Crystal	Space group	System	Theory	Remark	Result
largely disordered Ca3Ba electrode on a-Al2O3, with 2 interfacial O atoms per nm²	-	-	ML-r²SCAN	a learned potential made the glass	W_sep (unrelaxed) 2.88 J/m2
Al2GeSe	P-4m2	Ge on Se's site, in the growth that favours it most	ML-r²SCAN with HSE06 band edges	further charges may be stable	defect formation energy at mid-gap 1.17 eV
trigonal BaMg2P2 (0001) contacted by cubic AuZn (100)	-	-	ML-r²SCAN+rVV10 with HSE06 band edges	this method failed a lab check	barrier height Φ_Bn 0.45 eV
Ca7LaMg8Cu16Si14Ge2	#143	-	ML-r²SCAN	-	formation enthalpy -0.38 eV atom⁻¹
interface between FeB4 and AlP (001)	-	-	ML-r²SCAN	-	interfacial energy 1.81 J/m2
LiPa2AmO8	#7	-	ML-HSE	-	predicted band gap E_g 2.44 eV
Sr3CuSn3	#12	-	ML-r²SCAN	-	predicted band gap E_g 0.00 eV
layered perovskite K2SrTa2O7	-	-	ML-r²SCAN	-	static k value 46.1
Mg3CrN4	Pmn21	-	ML-HSE	-	electronic part of the relative permittivity (ε_el) 5.21
YGe2	I41/amd	-	ML-GGA-PBEsol	-	electrical resistivity at 300 K 41.6 μΩ-cm
InAs0.9375Sb0.0625–In0.125Al0.875As0.3125Sb0.6875 heterointerface on a (001) InP substrate	-	-	ML-HSE06 + SOC	this method failed a lab check	VBM of InAs0.9375Sb0.0625 relative to In0.125Al0.875As0.3125Sb0.6875 -0.05 eV
K3Cd2ZnF9	P-3m1	-	ML-r²SCAN	without LO-TO splitting	highest optical phonon frequency at Γ 522 cm^-1